| Formula | Functional | Work per unit area to rigidly separate the interface [J m-2] |
|---|---|---|
| 1L BiOI/Mg(0001) | ML-r2SCAN+rVV10 | 0.25 |
| 1L ZrS3/Zn(0001) | ML-r2SCAN+rVV10 | 0.42 |
| 1L WSe2/Au(111) | ML-r2SCAN+rVV10 | 0.62 |
| 1L ZrSe2/VSe2 | ML-r2SCAN+rVV10 | 0.27 |
| 1L ZrS2/Cu(110) | ML-r2SCAN+rVV10 | 1.32 |
| 1L ZrNCl/Cd(0001) | ML-r2SCAN+rVV10 | 0.36 |
| 1L Bi2Te3/NbSe2 | ML-r2SCAN+rVV10 | 0.28 |
| 1L ZrSe2/CuZn(110) | ML-r2SCAN+rVV10 | 0.69 |
| 1L ZrSe2/AuIn2(111) | ML-r2SCAN+rVV10 | 0.57 |
| 1L PdS2/Sn(100) | ML-r2SCAN+rVV10 | 0.44 |
| 1L arsenene/Y(0001) | ML-r2SCAN+rVV10 | 4.03 |
| monolayer phosphorene on ZrSiSe | ML-r2SCAN+rVV10 | 0.30 |